ML-r2SCAN predicts that Pb₄SiS₅ (space group P1) has a hole Frohlich coupling of 1.58.

ML-r2SCAN gives YAg₃Te₃ (space group R3̄) a hole Frohlich coupling of 0.78.

ML-r2SCAN gives LiPr₄IrO₈ (space group Cmmm) a hole Frohlich coupling of 5.2.

ML-r²SCAN+rVV10 and r²SCAN gives La₄N₂S₃ (space group Cm) a hole Frohlich coupling of 2.54.

ML-r²SCAN+rVV10 and r²SCAN gives ZrCl₄ (space group P2/c) a hole Frohlich coupling of 4.9.

ML-r2SCAN gives YAlMoO6 (space group P312) a hole Frohlich coupling of 4.8.

ML-r2SCAN gives Sr₂BaBN₃ (space group P4/mmm) a hole Frohlich coupling of 3.3.

ML-r2SCAN gives Li₂SnO₂ (space group C2/c) a hole Frohlich coupling of 1.88.

ML-r2SCAN predicts that Mg₁₅BAsS₁₅ (space group R3m) has a hole Frohlich coupling of 2.90.

ML-r²SCAN+rVV10 and r²SCAN predicts that BaYCuTe₂Se (space group Cmcm) has a hole Frohlich coupling of 1.06.

ML-r²SCAN+rVV10 and r²SCAN predicts that Rb₂SiS₃ (space group C2/m) has a hole Frohlich coupling of 5.7.

ML-r²SCAN+U predicts that Ca₂Mo₃O₈ (space group P6₃mc) has a hole Frohlich coupling of 5.7.

ML-r²SCAN+rVV10 and r²SCAN gives Ag₂CdSnSe₂Te₂ (space group C2) a hole Frohlich coupling of 0.37.

ML-r2SCAN gives La₂Gd₄O₉ (space group C2) a hole Frohlich coupling of 5.2.

ML-r2SCAN predicts that CaAg₂GeS₄ (space group I222) has a hole Frohlich coupling of 1.43.

ML-r2SCAN predicts that Y₃InSO₅F₆ (space group P2₁/m) has a hole Frohlich coupling of 11.0.